Estimates, from a fitted model

compound | ML-estimated room-temperature thermal conductivity [W/mK]
CsBe4Sb3 = 4.19
WS1.73Se0.27 = 51
CsAgTe = 0.75
Al0.81Tl0.19N = 13.2
ZrTiFe11 = 13.9
Nb4SiS4 = 3.45
HgSb0.94Bi0.06 = 5.4
Cd0.98Be0.02Se = 4.69
Mg3Zr0.03Al2Si2.97O12 = 4.25
ZnTe2 = 1.52
Li2YLuCl8 = 1.21
Ni0.26Cd0.74CO3 = 2.71
CCl2 = 3.67
DyCuSI2 = 0.77
cubic LaP0.95As0.05 (Fm-3m) = 2.95
BeSnAs2 = 11.1